formula & functional & remark & static dielectric constant ε$_0$ \\
\hline
amorphous GeO$_2$–TiO$_2$–BaO–Nb$_2$O$_5$ (50.8 mol% GeO$_2$, 24.3 mol% TiO$_2$, 19 mol% BaO, 5.8 mol% Nb$_2$O$_5$) & ML-r2SCAN meta-GGA & a learned potential made the glass & 12 \\
amorphous SiO$_2$–Al$_2$O$_3$–HfO$_2$–TiO$_2$ (70.2 mol% SiO$_2$, 19 mol% Al$_2$O$_3$, 7.1 mol% HfO$_2$, 3.6 mol% TiO$_2$) & ML-r2SCAN meta-GGA & a learned potential made the glass & 5.6 \\
amorphous Ta$_2$O$_5$-SiO$_2$ (molar ratio 70.9:29.1) & ML-r2SCAN meta-GGA & a learned potential made the glass & 15 \\
amorphous SiO$_2$–TiO$_2$–Li$_2$O (49.7 mol% SiO$_2$, 44.4 mol% TiO$_2$, 5.8 mol% Li$_2$O) & ML-r2SCAN meta-GGA & a learned potential made the glass & 10 \\
amorphous TiO$_2$–Al$_2$O$_3$–In$_2$O$_3$ (79.5 mol% TiO$_2$, 18.7 mol% Al$_2$O$_3$, 1.8 mol% In$_2$O$_3$) & ML-r2SCAN meta-GGA & a learned potential made the glass & 22 \\
amorphous SnO$_2$–GeO$_2$–ZnO (67 mol% SnO$_2$, 27 mol% GeO$_2$, 6 mol% ZnO) & ML-r2SCAN meta-GGA & a learned potential made the glass & 13 \\
amorphous La$_2$O$_3$-Ga$_2$O$_3$-ZrO$_2$ (molar ratio 73.4:10.1:16.5) & ML-r2SCAN meta-GGA & a learned potential made the glass & 25 \\
amorphous Sn23Sb20Se57 & ML-r2SCAN meta-GGA & a learned potential made the glass & 33 \\